Output of a DFT surrogate for possibly hypothetical materials (not simulated directly)

BiInNd16C2O26 (P4/mmm, tetragonal) by ML-DFT (r2SCAN) → birefringence 0.036
InSb2AsO9 (Cc, monoclinic) by ML-hybrid DFT (HSE06) → birefringence 0.057
SrGeSnO5 (C2/c) by ML-r²SCAN and HSE06 → birefringence 0.046
AuBSe2 (Pna21, orthorhombic) by ML-HSE06, of the electrons alone, at long wavelengths → birefringence 0.164
SnCdLi2S4 (I-42m, tetragonal) by ML-r²SCAN and r²SCAN+rVV10 → birefringence 0.042
WZnCa2O6 (Fm-3m, cubic) by ML-DFT (r2SCAN) → birefringence 0.001
TiIn2ZnN4 (Pmn21, orthorhombic) by ML-r²SCAN, of the electrons alone, at long wavelengths → birefringence 0.083
Cu2BiYO6 (Pnna, orthorhombic) by ML-r²SCAN+U and HSE06 → birefringence 0.290
potassium hydride (Cmcm, orthorhombic) by ML-r²SCAN and r²SCAN+rVV10 → birefringence 0.020
Sn4B2S6O25 (P21) by ML-hybrid DFT (HSE06) → birefringence 0.032
Al10BaGe2O20 (Pc, monoclinic) by ML-r²SCAN, of the electrons alone, at long wavelengths → birefringence 0.013
SrZnI4 (I4/mcm) by ML-HSE06, of the electrons alone, at long wavelengths → birefringence 0.049
niobium pentoxide (Cmcm, orthorhombic) by ML-hybrid DFT (HSE06) → birefringence 0.181
Ca2Hf3Se8 (C2/m) by ML-DFT (r2SCAN) → birefringence 0.411
CoMg2O4 (P4122, tetragonal) by ML-hybrid DFT (HSE06) → birefringence 0.061
silicon diarsenide (Pbam, orthorhombic) by ML-hybrid DFT (HSE06) → birefringence 0.434